Machine-learned estimates follow: all values approximate what the named method would give, and none is a calculation or measurement. Some random noise has been added.

In the case of ZrO2(-111) (baddeleyite structure) covered first with S at 0.83 monolayer coverage and then with Pb(111) (remark: not checked against measurements), the relaxed work of separation (cost per unit area of detaching the film, with the impurity on the more favourable face) from surrogate r2SCAN is 0.1 J/m².
For a system consisting of a defect pair in Ge (Fd-3m) with the Na_Ge substitutional defect next to the Cl-on-Ge substitution (remark: all defects neutral), the surrogate HSE06 binding energy is 2.8 eV.
The short answer is that the surrogate HSE06 binding energy (neutral pair relative to its separate neutral parts, positive if bound) for one Si atom in place of a host N atom next to the B_Al substitutional defect in AlN (P63mc) is 1.90 eV.
Entry for a single Au interstitial directly beside Ru on the Ge sublattice in SiGe: surrogate HSE06 pair dissociation energy (energy needed to split the neutral pair into isolated neutral defects) = 1.64 eV.
The surrogate HSE06 number for the pair dissociation energy (energy needed to split the neutral pair into isolated neutral defects) of Zr substituting for Ge as a nearest neighbour of Hf substituting for Ge in germanium is 2.0 eV.
The surrogate HSE06 number for the binding energy (cost of moving the two defects far apart, all species neutral) of the nearest-neighbour configuration of Si substituting for O and a single Bi atom replacing Ti in TiO2 (P42/mnm) is about 2.3 eV.
For the nearest-neighbour pair of Sr substituting for In and an extra Na atom between lattice sites in zinc-blende InP (remark: all defects neutral), surrogate HSE06 gives the pair binding energy as 1.99 eV.
Going by surrogate HSE06, the defect-defect binding energy for a complex of Sr substituting for Ge and the Cl interstitial at nearest-neighbour separation in Ge (remark: all defects neutral) should be 2.2 eV.
The binding energy (cost of moving the two defects far apart, all species neutral) for a single Ru atom replacing Zr and substitutional Al on the Si site in adjacent positions in the zircon, ZrSiO4 lattice, according to surrogate HSE06, is 1.3 eV.
Surrogate HSE06 pair dissociation energy (energy needed to split the neutral pair into isolated neutral defects) for Pd at a site normally held by Ge and a single Sb atom replacing Ge on neighbouring sites in Ge (Fd-3m): 1.56 eV.
The surrogate r2SCAN value of the segregation energy (dopant energy at the best interface site minus that inside the semiconductor) for the O interstitial located at the Si(001)/La5Si3 boundary (remark: an idealized interface) is -2.1 eV.
